Estimated by a model fitted to DFT

When tantalum substituting for silicon neighboring germanium substituting for silicon (Ta_Si–Ge_Si) in beta-silicon nitride (No. 176) is calculated with estimated hybrid DFT (HSE06), the binding energy Eb (EF = Ev + Eg/2, energy released on pairing) is 0 eV.